GaAs(110)/Ru4Si3(001) interface by ML-r2SCAN+rVV10 (remark: this method failed a lab check) → work of separation 2.03 J/m²
Al3RhF6 in P21/c by ML-r2SCAN → hole mass 2.23 m_e
amorphous SiO2/HfO2 interface modified by an oxide layer of 50 at.% La and 50 at.% Tm on a cation basis by ML-r2SCAN (remark: a learned potential made the glass; this method failed a lab check; the HfO2 is largely crystalline) → threshold shift -0.456 V
CrGeWO6 in Pbcn by ML-r2SCAN+U → hole mass 3.16 m_e
Fe4Ni5Al10 in P4/m by ML-r2SCAN → bulk modulus 150 GPa
Co74B11Fe9C6 amorphous alloy by ML-r2SCAN (remark: a learned potential made the glass) → density 8.35 g/cm³
LaIrSn3 in I4mm by ML-r2SCAN → estimated band gap 0.00 eV
Ag2PuCl6 in C2/m by ML-r2SCAN+rVV10 → formation energy -1.47 eV per atom